| crystal | space group | case | method | remark | result |
|---|---|---|---|---|---|
| Ti3Rh (210) | Pm-3n, No. 223 | - | ML-r²SCAN | - | work function 3.91 eV |
| YZr7Cu2Ag3PdO20 | P-4m2 | - | ML-r²SCAN | - | mean linear thermal expansion at 300 K 7.9 ppm/K |
| Sr3CrIr3O14 | Cm, No. 8 | - | ML-r²SCAN | - | predicted band gap 0.00 eV |
| P-1 In4Sn3O12 (001)/Fm-3m Rb2TeCl6 (100) heterostructure, lattice match 3 | - | - | ML-r2SCAN+rVV10 with HSE06 band edges | - | valence offset (film less substrate) -1.10 eV |
| amorphous Lu64Si20La16 oxide | - | - | ML-r2SCAN+rVV10 | a learned potential made the glass | formation energy -3.60 eV/atom |
| Cs4MnGe3Br12 | Im-3m, No. 229 | - | ML-r2SCAN+U+rVV10 | - | formation energy -1.35 eV per atom |
| Sc2BiP | I-42d, No. 122 | interstitial H atom | an ML model of the study of a defect (r2SCAN+rVV10, against HSE06's band edges) | further charges may be stable | defect's formation energy in mid-gap, under the growth that favours it 0.99 eV |
| KNbO3/PbSnO3 on SrTiO3(001) | - | - | an ML model of a dielectric-dependent hybrid+SOC | this method failed a lab check | electron barrier from the first layer into the second 0.79 eV |
| Zn3H2Br4 | Fdd2, No. 43 | - | ML-HSE | - | predicted band gap 4.79 eV |
| SrGa2As2O | Pmn21, No. 31 | Si atom occupying a Ga lattice site | ML-r2SCAN with HSE06 band edges | further charges may be stable | transition level above valence band (+1/0) 1.69 eV |
| Al-terminated Ti3AlC2 (0001) (312 MAX type) with a Ni (001) overlayer | - | - | ML-r2SCAN+rVV10 | this method failed a lab check | work of separation 4.54 J/m² |
| Mo (100)/WSi2N4 monolayer contact | - | - | ML-r2SCAN+rVV10 | - | unrelaxed work of separation 1.01 J/m² |
| Ga0.625In0.375As/Al0.0625Ga0.9375As0.4375P0.5625 interface on a (001) In0.125Ga0.875As substrate | - | - | ML-HSE06+SOC | this method failed a lab check | hole barrier from the first layer into the second 0.24 eV |
| CdTe0.9375Se0.0625/Hg0.4375Cd0.5Mg0.0625Te interface on a (001) CdTe substrate | - | - | ML-HSE06+SOC | this method failed a lab check | hole barrier from the first layer into the second -0.20 eV |
| Mg3CuGe4As32 | C2221, No. 20 | - | ML-r2SCAN+rVV10 | - | bulk modulus 45.6 GPa |
| ordered Hf0.75Zr0.25Cu | Imm2, No. 44 | - | ML-r²SCAN | - | bulk modulus 133 GPa |
| LaSi on Ge(001) | - | - | ML-r²SCAN | - | interface energy -0.28 J/m² |
| LaY3Se6 | P21/m, No. 11 | neutral Se vacancy, Se-rich | ML-r²SCAN | - | formation energy 3.55 eV |
| In0.125Ga0.875As0.0625P0.9375/Al0.3125Ga0.6875As0.9375P0.0625 interface on a (001) GaAs substrate | - | - | ML-HSE06+SOC | this method failed a lab check | electron barrier from the first layer into the second 0.11 eV |
| La3Ni7Ge4 (010) | C2/m, No. 12 | - | ML-r²SCAN | - | surface energy 1.18 J/m² |
| amorphous In0.43Si0.27Al0.24Zn0.06O1.605 | - | - | ML-r²SCAN | a learned potential made the glass | static dielectric constant 10.3 |
| MgZn2 | Pbam, No. 55 | - | ML-r²SCAN | - | formation energy -0.09 eV per atom |
| VNi2P3 | Pnma, No. 62 | - | ML-r²SCAN | - | formation energy -0.57 eV per atom |
| β-Al1.25In0.5Ga0.25O3/β-AlIn0.25Ga0.75O3 on β-Al0.5Ga1.5O3(001) | - | - | an ML model of a dielectric-dependent hybrid+SOC | this method failed a lab check | electron barrier from the first layer into the second 0.13 eV |
| Cs3Rb2I5O15 | I4mm, No. 107 | interstitial Li atom | an ML model of the study of a defect (r2SCAN, against HSE06's band edges) | further charges may be stable | defect's formation energy in mid-gap, under the growth that favours it 0.90 eV |
| Pt(111) on Sr2TiO4(001) (K2NiF4 structure) | - | - | ML-r2SCAN+rVV10 with HSE06 band edges | - | electron barrier 1.41 eV |
| amorphous Si0.52Y0.48O1.76 | - | - | ML-HSE | a learned potential made the glass | predicted gap with tail states 5.71 eV |
| Sc5AlFeBi5 (0001) | R3m, No. 160 | - | ML-r²SCAN | - | work function 4.13 eV |
| MgZnO2 | P4/mmm | interstitial H | an ML model of the study of a defect (r2SCAN, against HSE06's band edges) | further charges may be stable | defect's formation energy in mid-gap, under the growth that favours it 1.61 eV |
| amorphous Zr0.43Ti0.22Si0.22Hf0.13O2 | - | - | ML-r2SCAN with HSE06's shift | a learned potential made the glass; this method failed a lab check | predicted Tauc gap 4.48 eV |
| Pmn21 Cu2CdSiS4 (010)/Fm-3m Ni (100) interface | - | - | ML-r2SCAN+rVV10 | this method failed a lab check | work of separation 2.04 J/m² |
| Ba6TaPt4Rh2 | P4/mmm, No. 123 | - | ML-r²SCAN | - | shear modulus 17.8 GPa |